Estimates, from a fitted model

Columns: ML-estimated refractive index n; ML-estimated bandgap [eV]; ML-estimated highest zone-centre phonon frequency [cm⁻¹]; ML-estimated formation energy [eV/atom]; ML-estimated volume per atom [Å³]
Li3HfF7 is 1.5 9.26 607 -3.61 10.8
ZnH4(FO)2 is 1.5 6.73 2942 -1.58 8.9
NaRb3FeCl6 is 1.6 3.19 266 -1.93 28
Tl3Se4 is 3.6 1.04 211 -0.26 28
SrMgC2O6 is 1.6 6.78 1472 -2.43 11.3
Rb2Hf4O9 is 1.9 5.24 779 -3.46 14.8
H4IN is 1.8 4.47 2915 -0.44 14.3
orthorhombic Rb2TiO3 (No. 36) is 1.7 4.30 808 -2.65 18.9
MgNi2Se3 is 3.6 0.56 282 -0.65 17.7
Zr3Ti2(SrO3)5 is 2.2 3.56 799 -3.57 13.0
Co2H8S3N2O12 (P213) is 1.6 3.67 2921 -1.13 9.7
SbTe2S2Br3 is 2.9 1.62 356 -0.28 31
TeH8Cl6O2 is 1.7 3.78 2460 -0.77 16.2
TbSeFO3 is 1.8 4.76 827 -2.62 15.2
Li2Ba2(SO4)3 is 1.6 7.83 1211 -2.35 13.4
Lu3BWO9 is 2.0 3.90 1238 -3.23 11.7